crystal & space group & theory & modulus of rigidity (G) [GPa] \\
\hline
Ti2RuO6 & Cmmm & ML-LDA & 115 \\